Rough figures, taken from calculations and perturbed at random.

Applied to Si0.5Ge0.5 contacted by an amorphous Ti0.50(Si,Ge)0.50 film incorporating sulfur on silicon site 2 (adjacent to 5 Ti, 2 Ge and 1 Si, sample 22), approximate r²SCAN (VASP, relaxed) gives the change in electron Schottky barrier height as about 0.13 eV.
The table lists the approximate r2SCAN energy difference, interfacial interstitial minus principal interface site for Cu as an interstitial at the interface of GaAs on Ge(110) (1.46×10¹⁴ per cm²) (remark: another sort of site lies lower) as -0.06 eV.
For the (2+/1+) defect level above the top of the valence band for V_O in tetragonal rutile SnO2, the approximate PBE0 value is 3.25 eV.
Method: approximate HSE06; property: binding energy E_b for C_O^4+ + Ti_In^1+ ⇌ (C_O-Ti_In)^5+ (positive if bound); structure: the (C_O + Ti_In) complex in bixbyite In2O3 (remark: the host may rearrange around C_O–Ti_In(+5); C_O–Ti_In(+5) may not be converged; the host may rearrange around C_O(+4)); value: -0.90 eV.
Property: binding energy E_b for neutral pair from neutral constituents (positive if bound); system: the (Si_La + Sr_La) complex in A-La2O3; approximate HSE06 value: 4.51 eV.
Property: unrelaxed work of separation; system: crystalline Zr3NbC4 on top of a-ZrO2 (remark: a learned potential made the glass); approximate r2SCAN value: about 1.63 J m⁻².
Approximate dielectric-dependent hybrid + SOC conduction band step from YInO3 to BaTiO3 for YInO3/BaTiO3 on LaScO3(001) (remark: this method failed a lab check: barrier for electrons): -1.40 eV.
Approximate HSE06 puts the (0/1−) defect level below the bottom of the conduction band for a pair made of vanadium incorporated on the silicon sublattice and hydrogen in an interstitial position in 4H-SiC at about 0.64 eV.
Applied to Al- or Ga-site Mn at the Al0.25Ga0.75N-on-GaN(0001) interface (2.85×10¹⁴ per cm²), approximate r2SCAN gives the energy difference ΔE (Al site in the bulk-like region of Al0.25Ga0.75N minus main interfacial site) as about 0.06 eV.
